Estimated by a model fitted to DFT

formula  method  remark  separation work [J m-2]
P-3m1 Sc2C(01-11) on P-3m1 Pr2O2Se(01-11)  ML-estimated r2SCAN+rVV10  this method failed a lab check: work of separation  1.5
cubic LaB$_{6}$(111) deposited on α-Ti$_{3}$SiC$_{2}$(0001)  ML-estimated r2SCAN+rVV10  -  3.6
Immm Sr2PdO3(001) on R-3c AlF3(10-14)  ML-estimated r2SCAN+rVV10  -  0.7
body-centered cubic Nb(110) deposited on tetragonal NbPd$_{3}$(112)  ML-estimated r2SCAN+rVV10  -  4.2